At the ML-r2SCAN+rVV10 level, BaZnC₂O₆ [#146] shows a rigidity modulus of 25 GPa.
According to ML-r2SCAN+rVV10, Ba5In2Te2P2Se3 [P1] has a rigidity modulus of 18 GPa.
According to ML-r2SCAN+rVV10, Ni₃Ga₄Zn₃Ca₂ [#65] has a rigidity modulus of 50 GPa.
At the ML-DFT (PBEsol) level, Ni₇Sc₈Ba₂Sb₈S₂ [#115] shows a rigidity modulus of 50 GPa.
At the ML-r2SCAN+U level, Cr₇NiO₁₂ [#161] shows a rigidity modulus of 98 GPa.
According to ML-DFT (PBEsol), OsHo₆O₁₂ [#148] has a rigidity modulus of 67 GPa.
At the ML-r2SCAN+rVV10 level, TaNaBr₆ [#148] shows a rigidity modulus of 10 GPa.
At the ML-r2SCAN+rVV10 level, Zr2BiS2 [R-3m] shows a rigidity modulus of 23 GPa.
At the ML-DFT (r2SCAN) level, Cs6TaBi2 [P-62m] shows a rigidity modulus of 4.4 GPa.
At the ML-DFT (r2SCAN) level, Bi₆Ba₅O₁₈ [#150] shows a rigidity modulus of 59 GPa.
According to ML-r2SCAN+rVV10, GeV₂O₇ [#1] has a rigidity modulus of 50 GPa.
According to ML-DFT (r2SCAN), CaSrRaH₄F₂ [#107] has a rigidity modulus of 26 GPa.